{"compound": "ordered ZnSe₀.₅S₀.₅", "space_group": "P4̄m2", "system": "(101)-oriented surface", "method": "ML-r2SCAN", "ionization energy [eV]": 6.14}
{"compound": "a-SiO₂/(Gd,V)Ox/a-HfO₂ (interlayer with Gd:V = 50:50 and 10.9×10¹⁴ cations cm⁻²)", "method": "ML-r2SCAN", "remark": "a learned potential made the glass; this method failed a lab check; the HfO2 is largely crystalline", "threshold shift [V]": -0.259}
{"compound": "CaCuSn3As14", "space_group": "I41/a", "system": "neutral As vacancy, As-rich", "method": "ML-r2SCAN+rVV10", "defect formation energy [eV]": 0.59}
{"compound": "C13H20Br2O5", "space_group": "P21/c", "method": "ML-r2SCAN", "static permittivity": 3.90}
{"compound": "WSn₂", "space_group": "Immm", "system": "(110)-oriented surface", "method": "ML-RPBE", "adsorption energy of H by RPBE [eV]": -0.44}
{"compound": "a-Si₀.₉₂Te₀.₀₈O₁.₅₆N₀.₃", "method": "ML-r2SCAN+rVV10", "remark": "a learned potential made the glass", "formation energy [eV/atom]": -2.49}
{"compound": "AlSb on amorphous ZrO2", "method": "ML-r2SCAN", "remark": "a learned potential made the glass; this method failed a lab check", "effective work function [eV]": 3.67}
{"compound": "GeH3LiO3", "space_group": "P3m1", "method": "ML-HSE06", "electronic permittivity": 2.57}
{"compound": "InₓGa₁₋ₓP (x = 0.625)/AlₓGa₁₋ₓP (x = 0.6875) heterostructure grown on In₀.₁₈₇₅Al₀.₈₁₂₅P(110)", "method": "ML-HSE06 + spin-orbit coupling", "remark": "this method failed a lab check", "electron barrier from the first layer into the second [eV]": -0.03}
{"compound": "Pd(111) on Li2CO3(001) (zabuyelite structure)", "method": "ML-r2SCAN+rVV10", "remark": "this method failed a lab check", "work of separation [J/m²]": 0.53}
{"compound": "orthorhombic CdP₂", "system": "(110)-oriented surface", "method": "ML-r2SCAN", "surface energy [J/m2]": 0.59}
{"compound": "ReTcOs₂RuPt₄", "space_group": "P6̄m2", "method": "ML-r2SCAN", "remark": "without LO-TO splitting", "top optical phonon [cm-1]": 232}
{"compound": "Cr2ReO5", "space_group": "I4/m", "method": "ML-r2SCAN", "remark": "without LO-TO splitting", "top optical phonon [cm-1]": 798}
{"compound": "Cs₁₄Ba₇LiLaGe₇O₃₀", "space_group": "P2₁/c", "system": "(001)-oriented surface", "method": "ML-r2SCAN", "ionization energy [eV]": 2.97}
{"compound": "amorphous HfO₂/P₂O₅-doped SiO₂ (10.3 mol% HfO₂ and 2.6 mol% P₂O₅)", "method": "ML-r2SCAN+rVV10", "remark": "a learned potential made the glass", "Young's modulus [GPa]": 67}
{"compound": "Mn₃(PO₄)₂", "space_group": "P2₁/c", "system": "temp. 300 K", "method": "ML-r2SCAN+U", "isotopically pure lattice thermal conductivity [W/(m K)]": 1.75}
{"compound": "Ti", "space_group": "P6₃/mmc", "system": "dilute As solute", "method": "ML-r2SCAN", "heat of solution from its element [eV]": -1.67}
{"compound": "a-Ag₄₂Se₃₅S₂₃", "method": "ML-r2SCAN+rVV10", "remark": "a learned potential made the glass", "formation energy [eV/atom]": 0.01}
{"compound": "V₅Ga₄Cu₄Se₈", "space_group": "Pna2₁", "method": "ML-r2SCAN", "plasma frequency [eV]": 0.95}
{"compound": "Bi₃Si₅ON₉", "space_group": "Pbcm", "method": "ML-r2SCAN", "remark": "without LO-TO splitting", "top optical phonon [cm-1]": 1149}
{"compound": "CdAlSbTe", "space_group": "R3m", "system": "Zn on the Cd site (Zn_{Cd})", "method": "an ML model of the study of a defect (r2SCAN+rVV10, against HSE06's band edges)", "remark": "further charges may be stable", "defect's formation energy in mid-gap, under the growth that favours it [eV]": 0.06}
{"compound": "NbTe₂Cl₂ bilayer", "method": "ML-r2SCAN+rVV10", "remark": "this method failed a lab check", "work of separation [J/m²]": 0.247}
{"compound": "SrMgH₄", "space_group": "Cmcm", "method": "ML-r2SCAN", "estimated band gap [eV]": 2.89}
{"compound": "GaAs₁₋ₓSbₓ (x = 0.1875)/AlAs₁₋ₓSbₓ (x = 0.5) heterostructure grown on Si₀.₉₅Ge₀.₀₅(001)", "method": "ML-HSE06 + spin-orbit coupling", "remark": "this method failed a lab check", "hole barrier from the first layer into the second [eV]": 0.11}
{"compound": "LiMoPu₂O₈", "space_group": "Cmmm", "method": "ML-r2SCAN", "estimated band gap [eV]": 0.00}
{"compound": "a-Ba₀.₇Sr₀.₃O/InGaAs₂ heterojunction", "method": "ML-r2SCAN with hybrid band edges", "remark": "a learned potential made the glass; this method failed a lab check", "electron barrier [eV]": 1.72}
{"compound": "C₁₂H₃₂Cl₂CaN₄O₆", "space_group": "P1̄", "method": "ML-r2SCAN+rVV10", "mean electron mass [m_e]": 3.5}
{"compound": "Al(111)/Ar(110) interface", "method": "ML-r2SCAN+rVV10 with HSE06 band edges", "remark": "this method failed a lab check", "electron barrier [eV]": 3.56}
{"compound": "Zr₅Si₃ on top of Ga₂AsSb(001)", "method": "ML-r2SCAN", "interface energy [J/m²]": 0.16}
{"compound": "V2Ga5 on c-BN(110)", "method": "ML-r2SCAN with HSE06 band edges", "remark": "this method failed a lab check", "electron barrier [eV]": 2.88}
{"compound": "Sn(110)/cubic CdSe(110) interface", "method": "ML-r2SCAN+rVV10 with HSE06 band edges", "remark": "this method failed a lab check", "electron barrier [eV]": 0.05}
{"compound": "V₅GeSb₃", "space_group": "P6₃/mcm", "system": "(0001)-oriented surface", "method": "ML-r2SCAN", "surface energy [J/m2]": 1.08}